Neural-network predictions for real and hypothetical materials (not simulated directly).

Formula	Symmetry	Case	Functional	Remark	Result
B0.82C0.18 glass (2.101 g/cc)	-	-	ML-r2SCAN+rVV10	a learned potential made the glass	Young's modulus 267 GPa
triclinic C5H9NO5Rh	P-1	-	ML-DFT (r2SCAN)	-	static dielectric constant 4.39
monoclinic Pm3Al13Ge2O28	P2	Pm_Al	ML-hybrid DFT (HSE06)	further charges may be stable; 4f levels left out	transition level above valence band (0/-1) 5.68 eV
rhombohedral CaPrSbO5	R3c	-	ML-hybrid DFT (HSE06)	4f levels left out	estimated band gap 4.39 eV
monoclinic ordered Si0.25Sn0.75TiO4	Pc	(010)-oriented surface	ML-DFT (r2SCAN)	-	ionization energy 7.80 eV
non-crystalline Fe0.49Ni0.37Si0.09B0.05	-	-	ML-DFT (r2SCAN)	a learned potential made the glass	formation energy -0.04 eV/atom
Mg0.5Bi0.5Ox glass	-	-	ML-r2SCAN+rVV10	a learned potential made the glass	Young's modulus 66 GPa
fcc Al	-	dilute Ru dopant	ML-DFT (r2SCAN)	-	heat of solution from its element -1.84 eV
monoclinic NaMnPaO5	C2/c	-	ML-r2SCAN+U	-	electron effective mass 2.33 electron masses
CdS0.4375Se0.3125Te0.25/Al0.5625Ga0.4375As0.3125Sb0.6875 interface, coherently strained to (001)-oriented GaSb	-	-	ML-HSE06 with spin–orbit coupling	this method failed a lab check	hole barrier from the first layer into the second -0.99 eV
amorphous B85Zr15	-	-	ML-DFT (r2SCAN)	a learned potential made the glass	density 5.31 g/cm³
amorphous Zr0.9Ti0.1O2 on GaN	-	-	ML-r2SCAN with hybrid band edges	a learned potential made the glass; this method failed a lab check	electron barrier 1.17 eV
orthorhombic Te2S	Fdd2	-	ML-hybrid DFT (HSE06)	-	estimated band gap 1.09 eV
triclinic Ba2Sr4MgBe2Sb6	P1	-	ML-r2SCAN+rVV10	-	electron effective mass 0.54 electron masses
Ce(001) on PbF2(110) (fluorite structure)	-	-	ML-r2SCAN+rVV10 with HSE06 band edges	-	electron barrier 1.69 eV
In0.125Al0.5625Ga0.3125N/In0.1875Al0.5Ga0.3125N interface, coherently strained to (10−10)-oriented GaN	-	-	ML-HSE06 with spin–orbit coupling	this method failed a lab check	electron barrier from the first layer into the second -0.21 eV
orthorhombic Rb4Mn2Mo7OsSe20	Ibam	-	ML-r2SCAN and r2SCAN+rVV10	-	electronic permittivity 8.4
Ge (001) with a Ti2Ga3 overlayer	-	-	ML-DFT (r2SCAN)	-	interface energy 0.83 J/m²
tetragonal LaAl2GaAs4	I-42m	-	ML-DFT (r2SCAN)	-	electronic permittivity by r2SCAN 12.0
Pnma Sb2Se3(100) on F-43m LiAlSi(110)	-	-	ML-r2SCAN+rVV10 with HSE06 band edges	-	valence offset (film less substrate) -1.00 eV
hexagonal PtSb (10-10)/t-HfO2 (100), lattice match 2	-	-	ML-r2SCAN+rVV10 with HSE06 band edges	this method failed a lab check	electron barrier 2.98 eV
CdTe (001) with a TiSb overlayer	-	-	ML-r2SCAN with HSE06 band edges	this method failed a lab check	electron barrier 0.35 eV
monoclinic CrTiTe5	P2_1/m	-	ML-r2SCAN+rVV10	-	formation energy -0.51 eV per atom
InP (110) with an Yb3Ge5 overlayer	-	-	ML-DFT (r2SCAN)	-	interface energy 0.14 J/m²
amorphous SiO2/HfO2 with a mixed-oxide dipole layer (50% Sm, 50% Sr)	-	-	ML-DFT (r2SCAN)	a learned potential made the glass; this method failed a lab check; the HfO2 is largely crystalline	threshold shift -0.892 V
Bi3AsS3	P21/m	-	ML-DD-r2SCANH with spin-orbit coupling	-	estimated band gap 0.48 eV
huntite-type GdGa3(BO3)4	-	(31-42)-oriented surface	ML-DFT (r2SCAN)	-	surface energy 1.14 J/m²
monoclinic KMoSbO5	P2_1/c	-	ML-r2SCAN+rVV10	-	bulk modulus 29.7 GPa
Pd (001)/Li2O (111) interface	-	-	ML-r2SCAN+rVV10 with HSE06 band edges	-	electron barrier 4.75 eV
GaP (110) with an YIn3 overlayer	-	-	ML-r2SCAN with HSE06 band edges	this method failed a lab check	electron barrier 1.15 eV
tetragonal Ca2NF	I4_1/amd	-	ML-r2SCAN+rVV10	-	bulk modulus 80 GPa
cubic Ca2ZrPoO6	Fm-3m	(100)-oriented surface	ML-DFT (r2SCAN)	-	surface energy 0.70 J/m²